None of the values below was calculated or measured; each is a machine-learned estimate of what the named method would yield. Some random noise has been added.

We report the ML-HSE06 E_bind (neutral defects, positive if bound) for a missing tungsten atom adjacent to arsenic incorporated on the tungsten sublattice in tungstenite (tungsten disulfide) (P63/mmc, #194) as 0.5 eV.
The short answer is that the ML-HSE06 neutral binding energy (referenced to the two isolated neutral defects, positive if pairing is favoured) for single-layer MoS2 with the Ca_Mo substitutional defect sitting right next to Zr on the Mo sublattice is 0.8 eV.
If you need the binding energy (separated minus paired, all defects neutral) for the nearest-neighbour pair of an extra S atom on the monolayer and an adsorbed Pt atom in single-layer MoTe2, ML-HSE06 gives 2.72 eV.
At the ML-HSE06 level, the association energy (energy released on pairing) for neutral pair from neutral constituents for P on Se's site next to interstitial N in 2H-WSe2 (P63/mmc) is 1.61 eV.
We report the ML-HSE06 pairing energy (neutral pair from neutral constituents, isolated defects minus complex) for a complex of Br incorporated on the O sublattice and Cr incorporated on the Sn sublattice in tetragonal tin monoxide as 1.6 eV.
Density functional theory with ML-HSE06 puts the pairing energy (neutral pair from neutral constituents, positive means attraction) for a pair made of a vacancy on the O sublattice and Re replacing Al (V(O)–Re(Al)) in alpha-aluminium oxide (R-3c) at 1.8 eV.
Turning to Si on N's site next to Si on N's site in wurtzite GaN (P63mc), the ML-HSE06 binding energy of the complex (positive = bound) for neutral defects amounts to 1.88 eV.
Estimated binding energy (positive if they attract) (between neutral defects) for a complex of a Cr dopant on a Si site and a F dopant on an O site in sinoite (Si2N2O) (ML-HSE06): 5.3 eV.
Checked the ML-HSE06 binding energy of the complex (positive if bound) for neutral pair from neutral constituents for the B interstitial adjacent to the Au interstitial (B<sub>i</sub>–Au<sub>i</sub>) in θ-Al<sub>2</sub>O<sub>3</sub> (C2/m, No. 12) and got 2.38 eV.
Method: ML-HSE06; property: association energy (neutral defects, positive means attraction); structure: a vacancy of O next to interstitial W in rutile SnO2 (P42/mnm); value: 1.7 eV.
Next is a C–Mg defect pair (C_As–Mg_Ga) in CuAu-I ordered In0.5Ga0.5As (P-4m2, ordered alloy), where ML-HSE06 puts the Eb (neutral pair from neutral constituents, positive means attraction) at 0.8 eV.
For As on Zn's site next to interstitial Ta in wurtzite ZnO (P63mc), the binding energy of the complex (isolated defects minus complex) for neutral pair from neutral constituents expected from ML-HSE06 is 3.2 eV.
When Br on O's site next to La on Hf's site in HfO2 (Pca21) is treated with ML-HSE06, the association energy for neutral defects (isolated defects minus complex) is 4.6 eV.
System: the nearest-neighbour pair of an extra W atom on the monolayer and one Sc atom adsorbed on the sheet in single-layer MoS2; functional: ML-HSE06; neutral binding energy (referenced to the two isolated neutral defects, positive if pairing is favoured): 2.5 eV.
